Ti3NiPt2Ga2Mg (Amm2, No. 38); ML-DFT (r2SCAN); elastic modulus c44 74.1 GPa
Ta3Nb2SiMo (Cc, No. 9); ML-DFT (r2SCAN); elastic modulus c44 86.2 GPa
O10H8Br2N2Pb (C2/c); ML-r2SCAN+rVV10; elastic modulus c44 9.9 GPa
Ge3Se4 (P-1, No. 2); ML-DFT (r2SCAN); elastic modulus c44 12.7 GPa
CaAgAu3 (Cmcm, No. 63); ML-DFT (r2SCAN); elastic modulus c44 16.5 GPa
SrZn2Cu2P4O15 (Cmc21); ML-DFT (r2SCAN); elastic modulus c44 40.0 GPa
Ba2YGdTe5 (Cmc21, No. 36); ML-r2SCAN+rVV10; elastic modulus c44 18.5 GPa
Ta9Mn6Nb12Ag8 (P63/mmc, No. 194); ML-DFT (r2SCAN); elastic modulus c44 58.0 GPa
La9NiSn21Pt2 (Amm2, No. 38); ML-DFT (r2SCAN); elastic modulus c44 35.4 GPa
HfMg3Ni2Ir6 (C2, No. 5); ML-DFT (r2SCAN); elastic modulus c44 105.9 GPa
C12H8Ag2FeN8 (C2/c, No. 15); ML-r2SCAN+rVV10; elastic modulus c44 10.8 GPa
C10H8N2O8Se2V2 (P-1); ML-r2SCAN+rVV10; elastic modulus c44 11.9 GPa
Sc5Rh2 (Ibam, No. 72); ML-DFT (r2SCAN); elastic modulus c44 21.3 GPa
RaSrHfCu4PdO7 (Imm2, No. 44); ML-DFT (r2SCAN); elastic modulus c44 26.1 GPa
ZrCoAs2 (P4/nmm, No. 129); ML-DFT (r2SCAN); elastic modulus c44 73.8 GPa
TmCaTi2Ga2 (P-3m1, No. 164); ML-DFT (r2SCAN); elastic modulus c44 42.0 GPa
LaAl3Si (I4mm, No. 107); ML-DFT (r2SCAN); elastic modulus c44 38.8 GPa
BaLu2NbO6 (P21/c, No. 14); ML-DFT (r2SCAN); elastic modulus c44 69.0 GPa
Ba4TeMoCl2O8 (Aea2, No. 41); ML-DFT (r2SCAN); elastic modulus c44 18.0 GPa
Sc2Ni2Te (P-6m2); ML-DFT (r2SCAN); elastic modulus c44 32.1 GPa
BaSi3SnGe3Te8 (P-3m1, No. 164); ML-r2SCAN+rVV10; elastic modulus c44 15.2 GPa
V5GeP2 (I4/mcm, No. 140); ML-DFT (r2SCAN); elastic modulus c44 125.1 GPa
Hf2MnCo6 (Fmmm, No. 69); ML-DFT (r2SCAN); elastic modulus c44 89.2 GPa
ScYZnIn (P4mm, No. 99); ML-DFT (r2SCAN); elastic modulus c44 61.1 GPa
V4WRh3 (P4/mmm, No. 123); ML-DFT (r2SCAN); elastic modulus c44 94.7 GPa
YRuBN (P4/nmm); ML-DFT (r2SCAN); elastic modulus c44 92.0 GPa
Y2WPt (P4/mmm); ML-DFT (r2SCAN); elastic modulus c44 48.8 GPa
Zr10Al10In6Cu5Pd4Au5 (P-4m2, No. 115); ML-DFT (r2SCAN); elastic modulus c44 71.4 GPa
Ti6IrAl (Pm-3, No. 200); ML-DFT (r2SCAN); elastic modulus c44 30.9 GPa
Sr2CaCuCr2F14 (Pmm2, No. 25); ML-r2SCAN+U; elastic modulus c44 29.0 GPa
BeCd3O4 (Pmn21, No. 31); ML-DFT (r2SCAN); elastic modulus c44 32.6 GPa
ScTi2Zn2 (Cmcm); ML-DFT (r2SCAN); elastic modulus c44 63.5 GPa